Surrogate-model predictions

We ran surrogate r2SCAN+rVV10 on Pm-3m HoTl(111) on Fd-3m LaRu2(111) and found that its work per unit area to separate the interface into two free surfaces is 2.8 J m-2.
When tetragonal NbAs (101) covered by orthorhombic Zr2Se (010) is calculated with surrogate r2SCAN+rVV10, the work per unit area to separate the interface into two free surfaces is 3.3 J m-2.